Approximate values: calculated results with some random noise added.

In this work, the bulk-to-interface segregation energy ΔE_seg (In0.5Ga0.5P bulk reference) for carbon substituted for arsenic or phosphorus at the interface between In0.5Ga0.5P and the GaAs(001) substrate (1.56×10¹⁴ per cm²) at the approximate r2SCAN level is -0.11 eV.
Approximate r2SCAN | nitrogen substituted for arsenic or phosphorus at the interface between In0.5Ga0.5P and the GaAs(001) substrate (1.56×10¹⁴ per cm²) | bulk-to-interface segregation energy ΔE_seg (In0.5Ga0.5P bulk reference) | -0.02 eV
The entry for the GaAs/Ge(110) heterojunction with P replacing an interfacial Ge atom (1.46×10¹⁴ per cm²) records the approximate r2SCAN energy of segregation from the germanium interior to the interface as about -0.12 eV.
What does approximate r2SCAN give for the bulk-to-interface segregation energy ΔE_seg (In0.25Ga0.75N bulk reference) of aluminum substituted for gallium or indium at the interface between In0.25Ga0.75N and the GaN(0001) substrate (2.85×10¹⁴ per cm²)? about 0.03 eV.
We report the approximate r2SCAN bulk-to-interface segregation energy ΔE_seg (In0.5Al0.5As bulk reference) for F_i at the In0.5Al0.5As/InP(001) heterointerface (1.43×10¹⁴ per cm²) as about 0.0 eV.
